Estimates for ideal, clean interfaces

Calculations on P4/nmm ZrS(001) on an I41/amd YSi2(001) substrate with estimated r²SCAN+rVV10 yield a work of separation of 0.57 J/m².
With estimated r²SCAN+rVV10, we obtain for C2/m TaSb2(10-1) on P42/mnm TaO2(100) a work of separation of 0.83 J/m².